A fitted model's guesses for known or invented materials.

At the ML-DFT-r2SCAN level, Ba4FeAg2Sn4Rh (P1, triclinic) (remark: probably metallic, and in good metals electrons carry most of the heat) shows a minimum phonon thermal conductivity of 0.369 W/(m K).
According to ML-DFT-r2SCAN, Ba3Ca12Sc39Rh10 (R-3m, rhombohedral) (remark: probably metallic, and in good metals electrons carry most of the heat) has a minimum phonon thermal conductivity of 0.530 W/(m K).